Rough figures, taken from calculations and perturbed at random

polar orthorhombic HfO$_{2}$, bromine hopping between interstitial positions, charge state -1 by approximate HSE (remark: In r2SCAN a form with the displaced host atom further from the guest, or the host further rearranged, lies up to 0.3 eV below the lowest compact form) → migration barrier (along [0 0 1]) 1.18 eV